Task: estimate the ML-r2SCAN+U+rVV10 result for ReCrRbO7(010) (space group Cmc2_1, no. 36).
Answer: ionization energy 7.18 eV

Q: What does ML-DFT (r2SCAN) give for MgLaCaSbO6(100) (space group Pc, no. 7)?
A: The ionization energy is 5.96 eV.